Estimated by a model fitted to DFT

hexagonal Zr(0001)/cubic NaCl(110) interface / ML-estimated r²SCAN+rVV10 (remark: this method failed a lab check: work of separation) / W_sep 0.8 J m⁻²